Properties predicted by machine learning for possibly hypothetical materials:

1. Rb2NHBr6 (space group P-4): ML-r²SCAN+rVV10 E_form -0.80 eV per atom